Estimates, from a fitted model

% RbYSe2: ML-estimated direct gap E_g^d = 3.8 eV
% Ag3Co3GeO8: ML-estimated direct gap E_g^d = 0.9 eV